Task: estimate the ML-r2SCAN result for In2Al3As5 (Cmc21).
Answer: electron DOS effective mass 0.122 m_0

Q: What does ML-r2SCAN give for As2 Mn5 (C2/c)?
A: The lateral contraction ratio ν is 0.282.

Task: estimate the ML-r2SCAN result for Mn2 Pt1 Si3 Y3 (Amm2).
Answer: elastic modulus (E) 161 GPa

Task: estimate the ML-r2SCAN result for B9 Ga6 Mo21 Zr14 (P-42m).
Answer: net magnetization 0.000 Bohr magnetons per atom

Q: What does ML-r2SCAN shifted to the HSE06 gap give for Be2 Cl1 O4 P1 (Ama2)?
A: The limiting efficiency of a 0.5-micrometre-thick solar cell based on the direct absorption spectrum is 0.0 %.

Q: What does ML-r2SCAN+rVV10 with HSE06 band edges give for tetragonal strontium orthotitanate (110) on top of cuprite cuprous oxide (111)?
A: The CBO (Sr$_2$TiO$_4$ − Cu$_2$O) is -0.33 eV.

Task: estimate the ML-r2SCAN result for Ca2 Ir3 Sb4 Zn1 (P-4m2).
Answer: reflectance at the dip minimum 32.4 %

Q: What does ML-r2SCAN give for ZrNi2Al5 (I4/mmm)?
A: The electronic DOS at the Fermi energy is 0.302 per eV per atom.

Task: estimate the ML-r2SCAN with HSE06 band edges result for ZrCr2 on GaSb(001) (remark: this method failed a lab check).
Answer: φ$_{Bp}$ 0.22 eV

Task: estimate the ML-r2SCAN result for C1 Mn2 Ni9 Ru1 Y2 (R3m).
Answer: atomic volume 13.0 Å^3/atom

Task: estimate the ML-r2SCAN result for H8 Na1 Y1 Zn2 (P-3).
Answer: hole effective mass along the c axis 1.66 m_0

Task: estimate the ML-r2SCAN shifted to the HSE06 gap result for KTcSe4 (I41/a).
Answer: optical absorption edge at 10 μm⁻¹ (direct transitions only) 1.69 eV